Estimated by a model fitted to DFT

According to estimated r2SCAN+rVV10, antiperovskite Sr3BiN(110) on rhombohedral RbSmO2(10-14) has a work of separation per unit area of 0.6 J/m^2. At the estimated r2SCAN+rVV10 level, orthorhombic Ag2GeS3(100) on tin selenide (100) (Pnma) shows a work of separation per unit area of 0.4 J/m^2. According to estimated r2SCAN+rVV10, cubic zinc gallate (110) on orthorhombic SrN6(011) has a work of separation per unit area of 1.1 J/m^2. According to estimated r2SCAN+rVV10, cubic ZrRh3(111) on trigonal silica(10-10) (remark: this method failed a lab check: work of separation) has a work of separation per unit area of 3.2 J/m^2. According to estimated r2SCAN+rVV10, rock-salt indium monotelluride (100) on trigonal lanthanum oxysulfide (01-11) (remark: this method failed a lab check: work of separation) has a work of separation per unit area of 0.5 J/m^2. At the estimated r2SCAN+rVV10 level, L12 ScRh3(100) on cubic SrTl(100) shows a work of separation per unit area of 3.5 J/m^2. According to estimated r2SCAN+rVV10, hexagonal vanadium aluminum carbide (0001) on trigonal silver subfluoride (01-11) has a work of separation per unit area of 3.3 J/m^2. At the estimated r2SCAN+rVV10 level, kagome CoSn(10-10) on tetragonal germanium dioxide (100) (remark: this method failed a lab check: work of separation) shows a work of separation per unit area of 1.1 J/m^2. According to estimated r2SCAN+rVV10, cubic yttrium dihydride (111) on hexagonal molybdenum diselenide (0001) (remark: this method failed a lab check: work of separation) has a work of separation per unit area of 0.7 J/m^2. According to estimated r2SCAN+rVV10, P212121 BaGeO3(001) on Pnma SrZnO2(001) has a work of separation per unit area of 1.4 J/m^2. According to estimated r2SCAN+rVV10, hexagonal cobalt(0001) on tetragonal ditantalum boride (101) has a work of separation per unit area of 4.3 J/m^2. At the estimated r2SCAN+rVV10 level, orthorhombic diniobium carbide (100) on D022 NbGa3(101) shows a work of separation per unit area of 3.6 J/m^2. According to estimated r2SCAN+rVV10, tetragonal InGaAs2(001) [zincblende (100)] on zinc-blende zinc telluride (100) has a work of separation per unit area of 0.9 J/m^2. According to estimated r2SCAN+rVV10, a film of cerium(111) on S-terminated Ti2SC(0001) (remark: this method has passed no lab check, and failed one on pairs that react) has an interface separation energy of 2.9 J/m^2. At the estimated r2SCAN+rVV10 level, hexagonal BaAg5(11-21) on cubic lanthanum nitride (100) (remark: this method failed a lab check: work of separation) shows a work of separation per unit area of 1.1 J/m^2. At the estimated r2SCAN+rVV10 level, tetragonal trinickel phosphide (100) on orthorhombic indium(I) bromide (010) (remark: this method failed a lab check: work of separation) shows a work of separation per unit area of 1.3 J/m^2. At the estimated r2SCAN+rVV10 level, rhombohedral PdCoO2(0001) on orthorhombic silicon disulfide (010) (remark: this method failed a lab check: work of separation) shows a work of separation per unit area of 2 J/m^2. According to estimated r2SCAN+rVV10, a film of cerium(111) on vanadium monoboride (111) (remark: this method has passed no lab check, and failed one on pairs that react) has an interface separation energy of 3.3 J/m^2. According to estimated r2SCAN+rVV10, cubic cadmium sulfide (110) on rock-salt lithium iodide (100) has a work of separation per unit area of 0.3 J/m^2. At the estimated r2SCAN+rVV10 level, Pm-3m Ni3Si(110) on R-3m NaHF2(01-12) (remark: this method failed a lab check: work of separation) shows a work of separation per unit area of 0.8 J/m^2. According to estimated r2SCAN+rVV10, a film of lithium(110) on strontium molybdate (112) (remark: this method failed a lab check: a work of adhesion's change between two substrates) has an interface separation energy of 1.2 J/m^2. According to estimated r2SCAN+rVV10, P4/mbm Ta3B2(110) on P63/mmc Re(10-11) has a work of separation per unit area of 6.8 J/m^2. According to estimated r2SCAN+rVV10, Ga(010) on LiGaO2(100) (β-NaFeO2 structure) (remark: this method failed a lab check: a work of adhesion's change between two substrates) has an interface separation energy of 1.7 J/m^2. At the estimated r2SCAN+rVV10 level, tetragonal Zr3Te(100) on trigonal tantalum hemicarbide (01-11) shows a work of separation per unit area of 3.1 J/m^2.